# Learned estimates of DFT results for real and hypothetical materials

When trigonal RbAgSeO4 [P31c] is calculated with ML-r²SCAN shifted to the HSE06 gap, the energy at which direct absorption first reaches 10 per micrometre is 5.60 eV.

We ran ML-r2SCAN meta-GGA on orthorhombic Ni2Al2O5 [Pna21] and found that its average volume per atom is 9.25 Å^3/atom.

We ran ML-HSE06 hybrid DFT on Co(Li) in orthorhombic Li3PO4 [Pmn21] (remark: further charges may be stable) and found that its E_CBM - E(0/-) is 1.37 eV.

We ran ML-r2SCAN meta-GGA on orthorhombic Ca2HfH6C6O18 [Cmm2] and found that its Debye temperature (ΘD) is 422 K.